{"formula": "amorphous In58Ge25Zn10Al7 oxide", "xc": "ML-DFT-r2SCAN", "remark": "a learned potential made the glass", "static dielectric constant": 13.4}
{"formula": "non-crystalline Si65H20N10C5 (ρ = 2.205 g/cm³)", "xc": "ML-DFT-r2SCAN", "remark": "a learned potential made the glass", "static dielectric constant": 13.6}
{"formula": "non-crystalline Ti40As27Se31Te2", "xc": "ML-DFT-r2SCAN", "remark": "a learned potential made the glass", "static dielectric constant": 21.2}
{"formula": "amorphous La64Ti30Nb6 oxide", "xc": "ML-DFT-r2SCAN", "remark": "a learned potential made the glass", "static dielectric constant": 24.4}
{"formula": "non-crystalline Ni28Se34Te38", "xc": "ML-DFT-r2SCAN", "remark": "a learned potential made the glass", "static dielectric constant": 21.7}
{"formula": "non-crystalline 39.8MgO–39.8SnO2–13.9In2O3–6.6Ga2O3 (mol%)", "xc": "ML-DFT-r2SCAN", "remark": "a learned potential made the glass", "static dielectric constant": 13.7}
{"formula": "amorphous Si41B22Ta22Al15 oxide", "xc": "ML-DFT-r2SCAN", "remark": "a learned potential made the glass", "static dielectric constant": 6.00}
{"formula": "non-crystalline 63ZnO–27HfO2–10WO3 (mol%)", "xc": "ML-DFT-r2SCAN", "remark": "a learned potential made the glass", "static dielectric constant": 16.1}